Estimates, from a fitted model

# ML-estimated linear thermal expansion coefficient [10⁻⁶/K]; ML-estimated formation enthalpy [eV/atom]; ML-estimated coefficient of thermal conductivity [W/(m K)]
PO (P2_1/c): 27.7, -1.6, 6.9
K6BiIr3Cl21: 32.3, -1.3, 0.65
ZrBaH6O6 (P2_1/c): 18.4, -2.0, 1.17
Cd2Ge: 18.5, 0.01, 12.1
Mo0.5V0.5: 7.4, -0.12, 99
In0.68Mn0.32: 20.2, -0.06, 10.9
Sc2Te4.4Ir0.6O13: 12.5, -1.8, 1.85
Ba4S3I2O15: 21.3, -2.3, 1.39
V2Rb3BaF15: 24.6, -3.1, 0.88